Values estimated by a neural network for materials that may not exist (not first-principles results).

CaLa2ZrSe6 (space group Cmc21), (010) surface by ML-r²SCAN → Ead of H using r²SCAN 0.74 eV
melt-quenched amorphous 43SnO2–40.7ZnO–9.9In2O3–6.4Ga2O3 (mol%) by ML-r2SCAN+rVV10 (remark: a learned potential made the glass) → Young's modulus (Y) 114 GPa